Machine-learning estimates for materials that may not exist.

Within ML-r²SCAN+rVV10, GdBiBr6 [C2] is found to have a distance to the next conduction band of its spin of 0.01 eV.

K4U3C4O17 [C2/m] was studied in ML-r²SCAN+U, where its distance to the next conduction band of its spin equals 0.02 eV.